{"formula": "AlZr3Sb2", "sg": "P63/mmc", "xc": "ML-r2SCAN, quasi-harmonic to first order", "mean linear thermal expansion at 300 K by r2SCAN [10⁻⁶/K]": 9}
{"formula": "Ca2TaO5", "sg": "C2/c", "xc": "ML-r2SCAN, quasi-harmonic to first order", "mean linear thermal expansion at 300 K by r2SCAN [10⁻⁶/K]": 7}
{"formula": "NiFeCrSnO6", "sg": "R3", "xc": "ML-r2SCAN, quasi-harmonic to first order", "mean linear thermal expansion at 300 K by r2SCAN [10⁻⁶/K]": 6}
{"formula": "Y4PdZn", "sg": "F-43m", "xc": "ML-r2SCAN, quasi-harmonic to first order", "mean linear thermal expansion at 300 K by r2SCAN [10⁻⁶/K]": 12}
{"formula": "Ti8VB18", "sg": "P6/mmm", "xc": "ML-r2SCAN", "mean linear thermal expansion at 300 K [ppm/K]": 5}
{"formula": "GaTi3O6", "sg": "I-42d", "xc": "ML-r2SCAN+U", "mean linear thermal expansion at 300 K [ppm/K]": 6}
{"formula": "Ba5SrTe2O12", "sg": "P2", "xc": "ML-r2SCAN, quasi-harmonic to first order", "mean linear thermal expansion at 300 K by r2SCAN [10⁻⁶/K]": 10}
{"formula": "Y4AuC2", "sg": "Cmcm", "xc": "ML-r2SCAN", "mean linear thermal expansion at 300 K [ppm/K]": 9}